Approximate values: calculated results with some random noise added.

Q: What is the approximate HSE pairing energy for neutral defects (energy cost of separating the pair) for a nearest-neighbor Fe_Ga–H_i pair in beta-Ga2O3 (C2/m)? A: about 1.04 eV.
Checked the approximate r²SCAN Ea for diffusion for Ge migration by the vacancy mechanism in Rh (Fm-3m, fcc, on Rh's site, paired with a vacancy of Rh) and got about 3.30 eV.
The approximate HSE06 with spin–orbit coupling prediction for the electron barrier from the first layer into the second layer of Al0.25Ga0.75As0.5625Sb0.4375/In0.375Ga0.625As on InP(001) is about -0.7 eV.
The predicted pairing energy for neutral defects (energy cost of separating the pair) for a nearest-neighbor Al_Zn–Ga_Zn pair in ZnO, using approximate HSE, is -0.65 eV.
The entry for MoS2 on Cu2WS4 records the approximate r2SCAN+rVV10 with HSE06 band edges electron barrier from the bottom layer into the top layer as about -0.80 eV.
With approximate r²SCAN, the energy of segregation to the interface from within Si0.75Ge0.25 for Al replacing Ge or Si at the interface between Si0.75Ge0.25 and the Si(001) substrate (1.69×10¹⁴ per cm²) (remark: the alloy is an ordered stand-in) is about 0.1 eV.
If you need the solute–vacancy pair binding energy (negative = repulsive) for V_Ru-mediated Mo_Ru diffusion in Ru, approximate r²SCAN gives -0.07 eV.
Checked the approximate HSE acceptor ionization energy (0/−1) for a nearest-neighbor Li_Ga–Ti_Ga pair in monoclinic Ga2O3 and got 1.67 eV.
For the electron barrier from Si0.25Ge0.75 into Ge for the interface of Ge on Si0.25Ge0.75(001) (remark: the alloy is an ordered stand-in), the approximate HSE value is about -0.03 eV.
The value we adopt for the approximate HSE06 with spin–orbit coupling electron barrier from the first layer into the second layer of the interface of Al0.8125In0.1875As with Ga0.125In0.875P (substrate: InP(001)) is -0.18 eV.
Note on a nearest-neighbor Mg_Hf–H_i pair in monoclinic HfO2: metastable (−2/−3) charge transition level above the VBM with approximate r²SCAN is 2.29 eV.
Based on approximate r2SCAN (VASP, relaxed, k points: 4), the ΔΦBn for As_Si at the a-Ni0.50Si0.50/Si contact (plane 2, site 1, 4 Si neighbours, sample 3) is estimated at about -0.7 eV.
We consider a nearest-neighbor S_O–N_i pair in baddeleyite-type HfO2 (remark: S_O–N_i(+6) may not be converged; S_O–N_i(+5) can rearrange into a lower defect; S_O–N_i(+5) may not be converged; S_O–N_i can rearrange into a lower defect; a level of S_O–N_i may be missing), for which the approximate r²SCAN (+6/+5) charge transition level above the VBM is -0.23 eV.
With the approximate r2SCAN with HSE06 band edges functional, the EF − Ev at the interface for Ni2Si on SiGe(110) works out to 0.34 eV.
The separation work that approximate r2SCAN+rVV10 assigns to a film of RuSi(110) on AlInAs2(112) [zincblende (110)] is 2.1 J m⁻².
Approximate r²SCAN energy of the highest saddle point for an impurity jump for P migration by the vacancy mechanism in GaAs (F-43m, zinc-blende, on As's site, paired with a vacancy of As, charge +1): 2.62 eV.
